A fitted model's guesses for known or invented materials (not first-principles results)

- ordered CuGaTe$_{1.5}$Se$_{0.5}$ (C2), Ni substitutional on Te (Ni$_{Te}$): ML-DD-RSH-CAM (remark: further charges may be stable) trap level E$_{t}$ − E$_{v}$ (0/-1) 0.6 eV
- BaAl$_{2}$(P$_{2}$O$_{7}$)$_{2}$ (P-1), Ti substitutional on Al (Ti$_{Al}$): ML-HSE06 hybrid DFT (remark: further charges may be stable) trap level E$_{t}$ − E$_{v}$ (0/-1) 6.3 eV
- Nb$_{2}$NiRuSn$_{2}$ (I-42d), In substitutional on Sn (In$_{Sn}$): ML-r2SCAN with HSE06 band edges (remark: further charges may be stable) trap level E$_{t}$ − E$_{v}$ (0/-1) 0.0 eV
- Rb$_{2}$Pd$_{3}$Se$_{4}$ (Fddd), vanadium substitutional on Se: ML-DD-RSH-CAM (remark: further charges may be stable) trap level E$_{t}$ − E$_{v}$ (0/-1) 1.3 eV
- La$_{5}$ThNbO$_{12}$ (P1), O vacancy (V$_{O}$): ML-r2SCAN with HSE06 band edges (remark: further charges may be stable) trap level E$_{t}$ − E$_{v}$ (0/-1) 4.2 eV
- Ba$_{2}$AgP (R-3m), P interstitial (P$_{i}$): ML-r2SCAN+rVV10 with HSE06 band edges (remark: further charges may be stable) trap level E$_{t}$ − E$_{v}$ (0/-1) 0.7 eV
- GaS (P6$_{3}$/mmc), Br substitutional on S (Br$_{S}$): ML-HSE06 hybrid DFT (remark: further charges may be stable) trap level E$_{t}$ − E$_{v}$ (0/-1) 1.9 eV
- AgCd$_{2}$AlS$_{4}$ (I-42m), Co substitutional on Al (Co$_{Al}$): ML-r2SCAN with HSE06 band edges (remark: further charges may be stable) trap level E$_{t}$ − E$_{v}$ (0/-1) 1.2 eV
- RbCuSe$_{4}$ (P2$_{1}$/c), Cr substitutional on Cu (Cr$_{Cu}$): ML-HSE06 hybrid DFT (remark: further charges may be stable) trap level E$_{t}$ − E$_{v}$ (0/-1) 1.5 eV
- Al4(P2S6)3 (C2), I on S's site: ML-r2SCAN+rVV10 with HSE06 band edges (remark: further charges may be stable) trap level E$_{t}$ − E$_{v}$ (0/-1) 2.1 eV
- O4H6AgN3 (C2/c), V_{N}: ML-HSE06 hybrid DFT (remark: further charges may be stable) trap level E$_{t}$ − E$_{v}$ (0/-1) 2.4 eV
- Y6SnGe2Se12 (I-4), Se on Sn's site: ML-r2SCAN+rVV10 with HSE06 band edges (remark: further charges may be stable) trap level E$_{t}$ − E$_{v}$ (0/-1) 0.6 eV